Surrogate-model predictions

{"compound": "Ta₂C(0001) [P3̄m1]/CaHCl(001) [P4/nmm] stack", "method": "estimated r2SCAN+rVV10", "remark": "this method failed a lab check: work of separation", "interface separation energy [J/m^2]": 0.41}
{"compound": "SrHg(111) [Pm3̄m]/Fe(110) [Im3̄m] stack", "method": "estimated r2SCAN+rVV10", "interface separation energy [J/m^2]": 2.19}
{"compound": "Pt₃Sn(111) on a PtSi(011) (MnP structure) substrate", "method": "estimated r2SCAN+rVV10", "remark": "this method has passed no lab check, and failed one on pairs that react", "work of interfacial separation per unit area [J/m^2]": 2.95}
{"compound": "Fm-3m HfC(100) on P6/mmm ThNi2(10-10)", "method": "estimated r2SCAN+rVV10", "interface separation energy [J/m^2]": 3.14}
{"compound": "Pt₃Sn(111) on a La₂O₃(0001) (A-type sesquioxide structure) substrate", "method": "estimated r2SCAN+rVV10", "remark": "this method failed a lab check: a work of adhesion's change between two substrates", "work of interfacial separation per unit area [J/m^2]": 1.15}
{"compound": "ZrS₂(0001) [P3̄m1]/GaGeTe(0001) [R3̄m] stack", "method": "estimated r2SCAN+rVV10", "interface separation energy [J/m^2]": 0.26}
{"compound": "TmIn₃(100) [Pm3̄m]/HoAs(100) [Fm3̄m] stack", "method": "estimated r2SCAN+rVV10", "interface separation energy [J/m^2]": 1.29}
{"compound": "Fm-3m Rh(100) on Fm-3m LaS(100)", "method": "estimated r2SCAN+rVV10", "interface separation energy [J/m^2]": 2.85}